Estimated by a model fitted to DFT

Hf$_2$S(0001) with an Al(100) overlayer by surrogate r²SCAN+rVV10 => work of separation per unit area 3.61 J/m^2
MgSe(100) with a Sr$_2$Sn(001) overlayer by surrogate r²SCAN+rVV10 => work of separation per unit area 0.65 J/m^2
MnPd(110) with a PdSi(011) overlayer by surrogate r²SCAN+rVV10 => work of separation per unit area 2.85 J/m^2
P63/mcm Zr5Si3(10-10) on P31c Si3N4(10-10) by surrogate r²SCAN+rVV10 (remark: this method failed a lab check: work of separation) => work of separation per unit area 3.82 J/m^2
NbRu(101) with a Nb$_2$Se(100) overlayer by surrogate r²SCAN+rVV10 => work of separation per unit area 2.95 J/m^2
Xe(111) with a ScNi$_2$(111) overlayer by surrogate r²SCAN+rVV10 (remark: this method failed a lab check: work of separation) => work of separation per unit area 0.3 J/m^2
PrB$_6$(111) with an AuSn(0001) overlayer by surrogate r²SCAN+rVV10 => work of separation per unit area 1.43 J/m^2
Mo$_2$N(001) with a CuSe$_2$(101) overlayer by surrogate r²SCAN+rVV10 => work of separation per unit area 2.39 J/m^2
Fm-3m YSb(100) on I-43d Cu15Si4(100) by surrogate r²SCAN+rVV10 => work of separation per unit area 1.62 J/m^2
Ce(111) on top of LaGaO$_3$(010) by surrogate r²SCAN+rVV10 (remark: this method failed a lab check: a work of adhesion's change between two substrates) => interface separation energy 3.87 J/m^2
GeSe(100) with a NiB(010) overlayer by surrogate r²SCAN+rVV10 (remark: this method failed a lab check: work of separation) => work of separation per unit area 1.16 J/m^2
CeO$_2$(110) with a CaP(10-10) overlayer by surrogate r²SCAN+rVV10 => work of separation per unit area 1.88 J/m^2